# A fitted model's guesses for possibly hypothetical materials (not first-principles results)

| Compound | Space group | Case | Method | Remark | Result |
|---|---|---|---|---|---|
| AgBO2 | Pna21 | - | ML-hybrid DFT (HSE06) | - | high-frequency dielectric constant 3.92 |
| non-crystalline Ti-Ni-Y (21 at.% Ni and 16 at.% Y, balance Ti) | - | - | ML-DFT (r2SCAN) | a learned potential made the glass | material density 5.22 g/cm³ |
| CaP2Si | I-42d | point defect Vac(P), under the most favorable growth conditions for the defect | ML-r²SCAN with HSE06 band edges | further charges may be stable | E_form (E_F at midgap) 1.89 eV |
| Al4H3N5 | P3 | - | ML-DFT (r2SCAN) | - | compression modulus 68 GPa |
| K(110) on ZrO2(100) (polar orthorhombic hafnia structure) | - | - | ML-r²SCAN+rVV10 with HSE06 band edges | - | electron barrier height 0.63 eV |
| Sm3ReO8 (samarium rhenium oxide) | P21/c | - | ML-hybrid DFT (HSE06) | 4f levels left out | predicted electronic band gap 3.06 eV |
| TiMnAl2 intermetallic | Cmcm | neutral point defect Vac(Mn), Mn-rich chemical potentials | ML-DFT (r2SCAN) | - | E_form 1.50 eV |
| C(0001) [P63/mmc] on Cu2HgSiSe4(010) [Pmn21] | - | - | ML-r²SCAN+rVV10 with HSE06 band edges | this method failed a lab check | electron barrier height 0.09 eV |
| monoclinic Gd2O12W3 | - | - | ML-DFT (r2SCAN) | without LO-TO splitting | highest Γ-point phonon frequency 965 cm-1 |
| P63/mmc Hf2S(0001) on Pnma BaSi2O5(100) | - | - | ML-r²SCAN+rVV10 with HSE06 band edges | this method failed a lab check | electron barrier height 2.29 eV |
| CrFeCo4Ga2 intermetallic | I41/amd | - | ML-DFT (r2SCAN) | - | compression modulus 199 GPa |
| Fe3Ni20B6 (iron nickel boride) | Fm-3m | - | ML-DFT (r2SCAN) | - | plasma frequency ω_p 2.78 eV |